Surrogate-model predictions

Task: estimate the estimated r²SCAN+rVV10 result for L21 Co₂FeAl(111)/orthorhombic titanium digermanide (010).
Answer: work of separation 3.5 J/m²

Task: estimate the estimated r²SCAN+rVV10 result for tetragonal strontium hydride bromide (001)/monoclinic arsenic triselenide (010).
Answer: work of separation 0.3 J/m²

Task: estimate the estimated r²SCAN+rVV10 result for cubic LuMg(100)/orthorhombic germanium difluoride (100) (remark: this method failed a lab check: work of separation).
Answer: work of separation 3.8 J/m²

Task: estimate the estimated r²SCAN+rVV10 result for C15 NdPt₂(110)/trigonal Sb₂Te(0001).
Answer: work of separation 1.7 J/m²

Q: What does estimated r²SCAN+rVV10 give for hexagonal sodium peroxide (101̄0)/tetragonal germanium dioxide (110)?
A: The work of separation is 2 J/m².

Q: What does estimated r²SCAN+rVV10 give for Pm-3m TmTl(110) on I-42d CuBSe2(103) (remark: this method failed a lab check: work of separation)?
A: The work of separation is 1.7 J/m².

Task: estimate the estimated r²SCAN+rVV10 result for CsCl-type TbZn(110)/fcc aluminum(111).
Answer: work of separation 2 J/m²

Q: What does estimated r²SCAN+rVV10 give for hexagonal scandium diboride (0001)/cubic rubidium selenide (111) (remark: this method failed a lab check: work of separation)?
A: The work of separation is 0.6 J/m².

Task: estimate the estimated r²SCAN+rVV10 result for P63/mmc YCuO2(11-22) on Fd-3m MgRh2O4(100).
Answer: work of separation 2.2 J/m²

Task: estimate the estimated r²SCAN+rVV10 result for tetragonal zinc tin phosphide (110)/tetragonal PZT 50/50 (100) [perovskite (110)].
Answer: work of separation 1.1 J/m²

Task: estimate the estimated r²SCAN+rVV10 result for tetragonal silver orthosilicate (110)/wolframite indium niobate (010).
Answer: work of separation 1.1 J/m²

Task: estimate the estimated r²SCAN+rVV10 result for A15 Nb₃Au(100)/cubic V₃Ge(100).
Answer: work of separation 4.2 J/m²